Learned estimates of DFT results for real and hypothetical materials (not calculations):

crystal	symmetry	theory	result
Mn6Y2O9	P-31m	ML-r²SCAN+U	predicted least direct gap 2.60 eV
Ba₂CdP₂	Ibca, no. 73	ML-r²SCAN	volume 30.5 Å³/atom